Machine-learning estimates for known or invented materials (not calculations).

According to ML-r²SCAN, a (100) slab of tetragonal YHfAgSe4 [P4122] has an ionization energy of 5.65 eV. At the ML-r²SCAN level, the (0001) surface of La6Al2SiS14 [P3] shows an ionization energy of 5.50 eV. At the ML-r2SCAN+rVV10 level, the (001) surface of PbBr2 [Pnma] shows an ionization energy of 6.72 eV. At the ML-r2SCAN+rVV10 level, the (102) surface of Al4Sb3As [I-42m] shows an ionization energy of 5.26 eV.